Surrogate-model predictions

Formula, Symmetry, Case, Functional, Migration barrier [eV]
AlAs, F-43m, "W migration by the interstitial mechanism, zinc-blende, charge +1", estimated HSE06, 1.73
SnO2, P42/mnm, "Fe migration by the vacancy mechanism, rutile, on Sn's site, paired with a vacancy of Sn, charge -3", estimated HSE06, 2.83